Estimated by a model fitted to DFT

1. periclase (MgO), Fe_Mg-Sc_Mg pair: ML-predicted HSE06 complex binding energy, Fe_Mg(0) + Sc_Mg(+1) → Fe_Mg–Sc_Mg(+1) 0.1 eV
2. β-Ga2O3 [C2/m], N on the O site paired with a Mn_i interstitial: ML-estimated HSE06 binding energy (positive if they attract) (N_O(-1) + Mn_i(+2) → N_O–Mn_i(+1)) 1.43 eV
3. Si2N2O, interstitially diffusing Hf carrying total charge +4, orthorhombic: surrogate HSE06 migration energy 1.58 eV
4. bulk 2H-MoS2, substitutional iron on the molybdenum sublattice paired with a vacancy on the sulfur site: ML-predicted HSE06 pair binding energy (Fe_Mo(0) + v_S(0) → Fe_Mo–v_S(0)) 0.09 eV
5. 4H-SiC, Ga_C-Te_C complex: ML-HSE06 reaction energy gain for Ga_C(-1) + Te_C(0) → Ga_C–Te_C(-1) 0.21 eV
6. rhombohedral LaAlO3, interstitial N atom in charge state +3: ML-estimated HSE06 activation energy for migration 1.09 eV
7. HfO2 [Pca21], complex of Mg at a Hf site and a Li interstitial: surrogate HSE06 association energy for Mg_Hf(-2) + Li_i(-1) → Mg_Hf–Li_i(-3) 0.18 eV
8. silicon, complex of platinum substituting for silicon and an extra, interstitial nitrogen atom: estimated HSE06 (remark: shallow levels aren't counted) +1/0 transition level relative to the CBM (downward) 0.8 eV
9. antiferrodistortive SrTiO3, Fe_i-H_i pair: surrogate HSE06 association energy for Fe_i(+1) + H_i(+1) → Fe_i–H_i(+2) -0.02 eV
10. Al2O3, interstitial Pd atoms in the +1 charge state, corundum: ML-predicted r2SCAN migration barrier 1.9 eV
11. cuprite Cu2O, diffusing Hf interstitials carrying total charge +2: ML-estimated r2SCAN migration energy 0.91 eV
12. monoclinic ZrO2 [P21/c], first-neighbour pair formed by one Zr atom in an interstitial position and Ta on the Zr sublattice: ML-predicted HSE06 pair binding energy at total charge +1 0.74 eV
13. zinc-blende ZnTe, Mo_int(+2): surrogate r2SCAN migration barrier 0.99 eV
14. zinc-blende BN, interstitial Be in the first coordination shell of the P_B substitutional defect: surrogate HSE06 binding energy of the pair in charge state -2 2.78 eV
15. germanium, nearest-neighbour pair of Te substituting for Ge and the Te-on-Ge substitution: ML-estimated HSE06 binding energy of the complex formed via Te_Ge(+2) + Te_Ge(+2) + 2 e⁻ → Te_Ge–Te_Ge(+2) -0.13 eV
16. SnO2 (tin oxide) [P42/mnm, no. 136], vanadium diffusing interstitially, rutile, charge state +5: ML-estimated DFT-r2SCAN migration barrier 0.65 eV
17. wurtzite GaN [P63mc], substitutional As on the N sublattice paired with interstitial Cu: estimated HSE06 (remark: shallow levels aren't counted) +1/-1 level, VBM-referenced 3.04 eV
18. InGaZnO4 [P2/m], As-on-O substitution in the first coordination shell of Sc substituting for In, an ordered alloy: ML-predicted HSE06 (remark: shallow levels aren't counted) thermodynamic charge transition level (0/-1) from the valence band 2.28 eV
19. YOF [R-3m], interstitial W atom in charge state +2, rhombohedral: ML-estimated HSE06 migration barrier 1.9 eV
20. TiSi2 [Fddd], vacancy-mediated tellurium diffusion, C54, on Si's site, paired with a vacancy of Si: ML-predicted r2SCAN diffusion barrier 1.16 eV
21. wurtzite BeO, Si at a Be site next to a Si_Be substitution: ML-estimated HSE06 (remark: shallow levels aren't counted) thermodynamic -2/-4 level above the valence band 9.06 eV
22. β-Si3N4, nearest-neighbour pair of the Li_Si substitutional defect and an interstitial Na atom: ML-HSE06 binding energy (Fermi level at the conduction band's bottom) 1.12 eV
23. rutile TiO2, F_i defect with Cl occupying one O site as its nearest neighbour: ML-HSE06 binding energy of the pair in charge state 0 0.26 eV
24. In2O3 [Ia-3], rhenium migration by the vacancy mechanism, bixbyite, on In's site, paired with a vacancy of In, charge -2: ML-estimated HSE06 migration enthalpy 2.92 eV